Surrogate-model predictions

{"formula": "InGaZnO4", "sg": "P2/m", "case": "single Si atom replacing Zn and Li at an interstitial site on neighbouring sites, an ordered alloy", "xc": "ML-HSE06", "energy gain upon Si_Zn(+2) + Li_i(+1) → Si_Zn–Li_i(+3) [eV]": -0.64}
{"formula": "germanium", "case": "Fe interstitial as a nearest neighbour of the Mg_Ge substitutional defect", "xc": "ML-HSE06", "reaction energy gain for Mg_Ge(-2) + Fe_i(+1) → Mg_Ge–Fe_i(-1) [eV]": 0.88}
{"formula": "rutile GeO2", "case": "Ga_Ge–V_Ge complex in charge state -5", "xc": "ML-HSE06", "rate-limiting migration barrier [eV]": 2.49}
{"formula": "bulk 2H-WSe2", "case": "Cr(i) with charge +1", "xc": "ML-r2SCAN", "migration barrier [eV]": 1}
{"formula": "rutile TiO2", "case": "nearest-neighbor pair of Y at a Ti site and Fe substituting for Ti", "xc": "ML-predicted HSE06", "binding energy (positive if they attract) (between neutral defects) [eV]": 0.54}
{"formula": "BAs", "sg": "F-43m", "case": "interstitial Pd diffusion, zinc-blende, charge 0", "xc": "ML-HSE06", "migration barrier [eV]": 1.12}
{"formula": "InGaAs2", "case": "Lu in interstitial configuration in the +3 charge state, ordered zinc-blende", "xc": "estimated r2SCAN", "hopping barrier for long-range diffusion [eV]": 1.35}
{"formula": "ZnSe", "sg": "F-43m", "case": "substitutional F on the Se sublattice diffusing with a Se vacancy with charge +3, zinc-blende", "xc": "surrogate r2SCAN", "long-range migration barrier [eV]": 1.51}
{"formula": "In2O3", "sg": "Ia-3", "case": "Ga_i with charge +3, bixbyite", "xc": "ML-HSE06", "migration barrier [eV]": 0.96}
{"formula": "beta-Ga2O3", "sg": "C2/m", "case": "Zr-on-Ga substitution paired with a single C atom replacing Ga at nearest-neighbour distance", "xc": "ML-estimated HSE06", "remark": "shallow levels aren't counted", "transition level above valence band (+3/+2) [eV]": 0.1}
{"formula": "ZnS", "sg": "F-43m", "case": "vacancy-mediated F diffusion, zinc-blende, on S's site, paired with a vacancy of S, charge -1", "xc": "estimated HSE06", "migration energy [eV]": 2.45}
{"formula": "cubic BN", "case": "interstitially diffusing Pt carrying total charge +1", "xc": "estimated r2SCAN", "diffusion barrier [eV]": 1.45}
{"formula": "zincite (ZnO)", "case": "chromium interstitial beside sodium on the zinc site", "xc": "estimated HSE06", "remark": "shallow levels aren't counted", "(+1/0) level measured from the valence band maximum [eV]": 2.07}
{"formula": "C", "sg": "Fd-3m", "case": "S at a site normally held by C and interstitial Ni side by side", "xc": "ML-HSE06", "binding energy (positive if they attract) (S_C(0) + Ni_i(0) → S_C–Ni_i(0)) [eV]": 2.37}
{"formula": "zircon-type ZrSiO4", "case": "complex of La on the Zr site and a Nb_Zr substitution", "xc": "ML-estimated HSE06", "remark": "shallow levels aren't counted", "(0/-1) level measured from the valence band maximum [eV]": 4.12}
{"formula": "monoclinic HfO2", "case": "Ca on Hf's site next to P on Hf's site", "xc": "ML-HSE06", "energy lowering upon pairing, Ca_Hf(0) + P_Hf(+1) → Ca_Hf–P_Hf(+1) [eV]": 1.07}
{"formula": "3C-SiC", "case": "Si-site Zn with an adjacent Si vacancy, q = +1", "xc": "ML-predicted r2SCAN", "migration barrier [eV]": 4.68}
{"formula": "tetragonal SrTiO3", "case": "As on Ti's site next to Cl on O's site", "xc": "surrogate HSE06", "remark": "shallow levels aren't counted", "E(+2/0) − E_VBM [eV]": 2.93}
{"formula": "rutile SnO2", "sg": "P42/mnm", "case": "substitutional Ca on the Sn sublattice next to Si in place of one Sn atom", "xc": "estimated HSE06", "binding energy of the pair in charge state -2 [eV]": 0.41}
{"formula": "Si-I", "case": "Fe_i-Si_i pair", "xc": "ML-predicted HSE06", "binding energy (positive if they attract) (between neutral defects) [eV]": 1.55}
{"formula": "α-Al2O3", "case": "C in place of one O atom next to a Cr interstitial", "xc": "estimated HSE06", "remark": "shallow levels aren't counted", "ε(+8/+6) measured down from the conduction band edge [eV]": 7.53}
{"formula": "ZrO2", "sg": "P21/c", "case": "Al migration by the interstitial mechanism, monoclinic, charge +3", "xc": "estimated r2SCAN", "energy barrier for diffusion (excluding formation) [eV]": 2.21}
{"formula": "wurtzite AlN", "case": "As on Al's site next to Si on N's site", "xc": "ML-estimated HSE06", "association energy for As_Al(-2) + Si_N(-1) → As_Al–Si_N(-3) [eV]": 0.57}
{"formula": "beta-Si3N4", "case": "vacancy on the Si sublattice in the first coordination shell of Re occupying one Si site", "xc": "estimated HSE06", "fixed-charge binding energy (q = 0) [eV]": 2.5}
{"formula": "hafnon, HfSiO4", "case": "Ba substituting for Hf paired with a C atom occupying an O site", "xc": "ML-predicted HSE06", "binding energy (positive if they attract) (Ba_Hf(-2) + C_O(+4) → Ba_Hf–C_O(+2)) [eV]": 4.57}
{"formula": "rhombohedral LaAlO3", "case": "diffusing Au interstitials, q = -1", "xc": "ML-estimated r2SCAN", "migration enthalpy [eV]": 1.13}
{"formula": "α-quartz SiO2", "case": "1NN complex of a single Nb atom replacing Si with a single Na interstitial", "xc": "ML-estimated HSE06", "remark": "shallow levels aren't counted", "0/-2 thermodynamic level (from VBM) [eV]": 7.38}
{"formula": "2H-WS2", "case": "N at an interstitial site directly beside B on the W sublattice", "xc": "ML-estimated HSE06", "energy released by the reaction B_W(-1) + N_i(+1) → B_W–N_i(0) [eV]": 1.76}
{"formula": "hexagonal GaN", "case": "interstitial Be next to interstitial Fe", "xc": "ML-predicted HSE06", "remark": "shallow levels aren't counted", "+4/+3 charge-state transition energy above the VBM [eV]": 0.22}
{"formula": "hexagonal La2O3", "case": "Ti atom occupying a La site next to an extra, interstitial N atom", "xc": "surrogate HSE06", "remark": "shallow levels aren't counted", "ε(+4/+3) − E_V [eV]": 1.46}
{"formula": "ZnTe", "sg": "F-43m", "case": "Ta in interstitial configuration carrying total charge +2, zinc-blende", "xc": "surrogate r2SCAN", "hopping barrier for long-range diffusion [eV]": 1.49}
{"formula": "2H-MoS2", "sg": "P63/mmc", "case": "La on the Mo site next to P replacing a S atom", "xc": "ML-estimated HSE06", "remark": "shallow levels aren't counted", "+1/0 transition level relative to the CBM (downward) [eV]": 1.35}